These calculated values have been blurred a little, so none is exact

## GaSb (space group F-43m), C migration by the interstitial mechanism, zinc-blende, charge 0
approximate r2SCAN meta-GGA results
migration barrier for 3D percolation: 0.53 eV